Machine-learning estimates, not calculations

## θ-Al<sub>2</sub>O<sub>3</sub> (C2/m), strontium–hydrogen complex (Sr<sub>Al</sub>–H<sub>i</sub>)
ML-predicted HSE06 results
binding energy of the complex (positive means attraction) for neutral defects: 5.37 eV